Estimated by a model fitted to DFT

estimated r2SCAN+rVV10 predicts that a Fd-3m MgCu2(110)/Im-3m W(110) junction has an ideal work of separation (W_sep) of 3.82 J m-2. estimated r2SCAN+rVV10 gives a Pm-3m NdZn(100)/Im-3m V(100) junction an ideal work of separation (W_sep) of 3.24 J m-2. estimated r2SCAN+rVV10 gives a P-62m Pd2Ge(10-10)/I-43d Y2C3(110) junction an ideal work of separation (W_sep) of 2.87 J m-2. estimated r2SCAN+rVV10 gives a P6/mmm NbAu2(10-10)/C2/m Sr2Ru3O10(10-1) junction an ideal work of separation (W_sep) of 5.16 J m-2.